Estimated by a model fitted to DFT

Task: estimate the ML-predicted r²SCAN+rVV10 result for a film of Zr3Ge(100) [P4_2/n] on Ru2Si(010) [Pnma].
Answer: interface separation energy 4.09 J/m²

Q: What does ML-predicted r²SCAN+rVV10 give for a film of TiAl3(001) [I4/mmm] on Cu3TaSe4(110) [P-43m] (remark: this method failed a lab check: work of separation)?
A: The interface separation energy is 1.49 J/m².

Task: estimate the ML-predicted r²SCAN+rVV10 result for a film of Pd(111) [Fm-3m] on YMg(110) [Pm-3m].
Answer: interface separation energy 4.21 J/m²

Task: estimate the ML-predicted r²SCAN+rVV10 result for a film of SnS2(0001) [P-3m1] on SrCN2(11-20) [R-3m].
Answer: interface separation energy 0.39 J/m²

Task: estimate the ML-predicted r²SCAN+rVV10 result for a film of VRh3(110) [Pm-3m] on Sr(0001) [P6_3/mmc].
Answer: interface separation energy 2.84 J/m²

Task: estimate the ML-predicted r²SCAN+rVV10 result for a film of TiTe2(0001) [P-3m1] on NbB(001) [Cmcm].
Answer: interface separation energy 1.4 J/m²

Task: estimate the ML-predicted r²SCAN+rVV10 result for a film of Nb2O5(100) [C2/c] on ZnO2H2(010) [P2_12_12_1].
Answer: interface separation energy 1.19 J/m²

Task: estimate the ML-predicted r²SCAN+rVV10 result for a film of PdTe2(0001) [P-3m1] on BaNbO3(100) [Pm-3m].
Answer: interface separation energy 1.21 J/m²

Task: estimate the ML-predicted r²SCAN+rVV10 result for a film of ZrPtGe(101) [Pnma] on Fe(110) [Im-3m].
Answer: interface separation energy 3.65 J/m²

Q: What does ML-predicted r²SCAN+rVV10 give for a film of Ac(110) [Fm-3m] on YScO3(100) [Pnma] (remark: this method failed a lab check: work of separation)?
A: The interface separation energy is 1.32 J/m².

Q: What does ML-predicted r²SCAN+rVV10 give for P-3m1 NiTe2(0001) on I-42d CuGaSe2(101) (remark: this method failed a lab check: work of separation)?
A: The interface separation energy is 0.41 J/m².

Task: estimate the ML-predicted r²SCAN+rVV10 result for a film of AuZn(111) [Pm-3m] on TiAl3(001) [I4/mmm].
Answer: interface separation energy 2.94 J/m²

Task: estimate the ML-predicted r²SCAN+rVV10 result for a film of Hf2Ge(112) [I4/mcm] on Cr3C(010) [Pnma].
Answer: interface separation energy 5.17 J/m²

Q: What does ML-predicted r²SCAN+rVV10 give for a film of ThNi2(10-11) [P6/mmm] on TaP(103) [I4_1md]?
A: The interface separation energy is 3.11 J/m².

Task: estimate the ML-predicted r²SCAN+rVV10 result for a film of Pm(0001) [P6_3/mmc] on 6H SiC(0001)B (remark: this method failed a lab check: work of separation).
Answer: interface separation energy 4.2 J/m²

Task: estimate the ML-predicted r²SCAN+rVV10 result for a film of TaN(10-10) [P-62m] on AlF3(01-12) [R-3c] (remark: this method failed a lab check: work of separation).
Answer: interface separation energy 1.43 J/m²

Task: estimate the ML-predicted r²SCAN+rVV10 result for a film of TbZn(100) [Pm-3m] on MgTi2O5(110) [Cmcm] (remark: this method failed a lab check: work of separation).
Answer: interface separation energy 2.58 J/m²

Q: What does ML-predicted r²SCAN+rVV10 give for a film of ZrB2(11-20) [P6/mmm] on Ta(100) [Im-3m]?
A: The interface separation energy is 4.5 J/m².

Q: What does ML-predicted r²SCAN+rVV10 give for C2/c LuNbO4(010) on Pna21 ZnSiN2(010)?
A: The interface separation energy is 2.65 J/m².

Task: estimate the ML-predicted r²SCAN+rVV10 result for Fm-3m Rh(110) on P-1 Nb2Se9(010) (remark: this method failed a lab check: work of separation).
Answer: interface separation energy 2.55 J/m²

Task: estimate the ML-predicted r²SCAN+rVV10 result for Imma BaAg2(011) on P42/mnm TaO2(101).
Answer: interface separation energy 0.98 J/m²

Q: What does ML-predicted r²SCAN+rVV10 give for a film of Li(110) [Im-3m] on FeAl3Si2(110) [Pbcn]?
A: The interface separation energy is 1.79 J/m².

Task: estimate the ML-predicted r²SCAN+rVV10 result for a film of NbC(100) [Fm-3m] on PrOCl(001) [P4/nmm] (remark: this method failed a lab check: work of separation).
Answer: interface separation energy 0.4 J/m²

Task: estimate the ML-predicted r²SCAN+rVV10 result for a film of PtSn2(110) [Fm-3m] on Pt2Ge(10-11) [P-62m].
Answer: interface separation energy 2.23 J/m²